Every entry in this file is a machine-learned estimate of what the listed functional would return, not a calculated or measured result. Some random noise has been added.

The ML-r2SCAN+rVV10 result for the impurity-modified work of separation of Mg (0001) in contact with anti-rutile-structured Ti2N (111) across an interface containing hydrogen at an areal density of 11.7 nm^-2 (remark: this method has passed no lab check, and failed one on pairs that react) is about 1.2 J m⁻².
The ML-r2SCAN+rVV10 functional places the relaxed work of separation for the NiAl (110)/FeB-structured ZrSi (111) interface after the addition of 12.0 atoms/nm² of titanium (remark: this method has passed no lab check, and failed one on pairs that react) at about 3.77 J m⁻².
The ML-r2SCAN+rVV10 prediction for the relaxed separation work (lower of the values for leaving the impurity on the film or on the substrate) of TiO2 (110) (rutile type) coated with Cu (111), with sulfur at a coverage of 0.14 ML at the boundary (remark: this method failed a lab check: a work of adhesion's change between two substrates) is 0.9 J m⁻².
Property: relaxed film-substrate work of separation; system: Ir (111) in contact with delafossite-structured PtCoO2 (11-20) across an interface containing 4.3 atoms/nm² of nitrogen (remark: not checked against measurements); ML-r2SCAN value: about 1.3 J m⁻².
For the NiAl (110)/VSi-terminated A15-structured V3Si (001) stack with 3.8e14 silicon atoms per square centimetre between the layers (remark: this method has passed no lab check, and failed one on pairs that react), the ML-r2SCAN+rVV10 interfacial work of separation is 2.63 J m⁻².
Estimated work of adhesion (energy per area to part the interface into relaxed surfaces, leaving the impurity where the energy is lower) for the interface between Pt (111) and B-type pentoxide-structured Nb2O5 (111) containing carbon at a coverage of 0.27 ML (remark: not checked against measurements) (ML-r2SCAN): about 0.63 J m⁻².
The ML-r2SCAN+rVV10 relaxed work of separation (impurity left on the energetically preferred surface) for Sn (100) on SiC (11-20) (4H type) with 1.1e15 oxygen atoms per square centimetre trapped beneath the film (remark: this method failed its lab check) is 2.46 J m⁻².
